# Approximate values from a learned model for known or invented materials

Cd$_5$SSe$_4$ (#156) / ML-r2SCAN+rVV10 (remark: without LO-TO splitting) / top zone-centre optical mode: 269 cm^-1
MnHfBr$_6$ (#163) / ML-r2SCAN+U (remark: without LO-TO splitting) / top zone-centre optical mode: 239 cm^-1